Learned estimates of DFT results for possibly hypothetical materials (not first-principles results)

LiFr<sub>2</sub>AlF<sub>6</sub> (Fm-3m, #225) / ML-r²SCAN shifted to the HSE06 gap / lowest photon energy with direct absorption coefficient α<sub>dir</sub> ≥ 1 μm⁻¹ 8.82 eV